Estimated by a model fitted to DFT

- Re(0001)/WO2(100) (tugarinovite structure): estimated r2SCAN+rVV10 (remark: this method has passed no lab check, and failed one on pairs that react) separation work 2.18 J/m^2
- NdMg2(111)/hexagonal MoTe2(0001): estimated r2SCAN+rVV10 (remark: this method failed a lab check: work of separation) ideal work of separation (W_sep) 1.27 J/m^2
- YOF(0001)/NaLuS2(0001): estimated r2SCAN+rVV10 ideal work of separation (W_sep) 0.43 J/m^2
- MoSi2(101)/PbCl2(101): estimated r2SCAN+rVV10 (remark: this method failed a lab check: work of separation) ideal work of separation (W_sep) 0.9 J/m^2
- Pm-3m Ti3AlN(100) on I41/a BaWO4(001): estimated r2SCAN+rVV10 (remark: this method failed a lab check: work of separation) ideal work of separation (W_sep) 1.37 J/m^2
- Pd(001)/NbB(111) (CrB structure): estimated r2SCAN+rVV10 (remark: this method has passed no lab check, and failed one on pairs that react) separation work 4.8 J/m^2
- Cr(110)/Ti(0001): estimated r2SCAN+rVV10 ideal work of separation (W_sep) 4.12 J/m^2
- Sc3InN(111)/HfB2(0001): estimated r2SCAN+rVV10 ideal work of separation (W_sep) 5.64 J/m^2
- Ba2Nb5O9(001)/LaZn5(10-10): estimated r2SCAN+rVV10 ideal work of separation (W_sep) 1.92 J/m^2
- Pa(110)/K2SO4(100): estimated r2SCAN+rVV10 (remark: this method failed a lab check: work of separation) ideal work of separation (W_sep) 0.91 J/m^2
- Na(110)/PbWO4(101) (scheelite structure): estimated r2SCAN+rVV10 (remark: this method failed a lab check: a work of adhesion's change between two substrates) separation work 0.84 J/m^2
- IrO2(101)/K3Sb(0001): estimated r2SCAN+rVV10 (remark: this method failed a lab check: work of separation) ideal work of separation (W_sep) 1.04 J/m^2